These calculated values have been blurred a little, so none is exact.

Estimated hole barrier from the first layer into the second for the InxAl1−xAs (x = 0.125)/InxGa1−xAs (x = 0.0625) interface, strained to In0.125Al0.875As (110) (approximate HSE06 with spin–orbit coupling): about -0.4 eV.
For the O-H pair (O_C–H_i) in 4H-SiC, approximate r²SCAN gives the binding energy (positive if they attract) (O_C(+2) + H_i(-1) → O_C–H_i(+1)) as 1.8 eV.
Note on N substituting for As at the In0.25Ga0.75As/GaAs(001) heterointerface (0.78×10¹⁴/cm²): segregation energy (from the interior of GaAs) with approximate r²SCAN is -0.17 eV.
Evaluating the transition level above valence band (+3/+1) for the Li-S pair (Li_Zn–S_O) in ZnO (remark: Li_Zn–S_O(+3) has rearranged away from the named sites; Li_Zn–S_O(+3) may not be converged) with approximate PBE0 gives 0.7 eV.
Note on the N-vacancy pair (N_O–Vac_O) in rutile GeO2 (P4_2/mnm, #136) (remark: N_O–v_O(+4) may not be converged): metastable transition level above valence band (+4/+3) with approximate r²SCAN is -0.53 eV.
For the Ta(Ir) alloy at 550 K, we find the approximate r²SCAN free energy of segregation to grain boundaries to be -0.4 eV.
Property: segregation energy per defect; system: a Σ11(332) grain boundary in copper with oxygen occupying interstitial position 1; approximate r²SCAN (VASP, on a learned potential's structure, cutoff ev: 450, mesh ang: 32) value: about -0.65 eV.
In the case of Ge migration by the interstitial mechanism in ZnTe (F-43m, zinc-blende, charge 0) (remark: The lowest form's or the saddle's largest moves, in the smaller cell and then in HSE06, add up to over 0.8 Å, so HSE06's value is less sure), the migration barrier (in all three dimensions) from approximate HSE06 is about 0.4 eV.
With approximate r²SCAN, the binding energy (positive if they attract) (v_O(0) + v_Sc(-3) → v_O–v_Sc(-3)) for an oxygen–scandium divacancy (Vac_O–Vac_Sc) in cubic Sc2O3 is about 0.3 eV.
For an AgBr(111)/GeS2(001) stack, the valence offset (film less substrate) at the approximate r²SCAN+rVV10 with HSE06 band edges level of theory is about 1.73 eV.
Using approximate r²SCAN+rVV10, we find that the work of separation for P21/c Pt5Se4(001) on Pnma SrSnO3(001) (remark: this method failed a lab check: work of separation) is about 0.81 J/m².
The predicted hole barrier from the lower sheet into the upper for a PbI2/ZrNBr van der Waals heterostructure (remark: this method failed a lab check: barrier for holes), using approximate r²SCAN+rVV10 with HSE06 band edges, is about -0.42 eV.
Checked the approximate HSE06 migration barrier (along [0 1 0]) for K migration by the interstitial mechanism in YF3 (Pnma, orthorhombic, charge +1) and got about 0.41 eV.
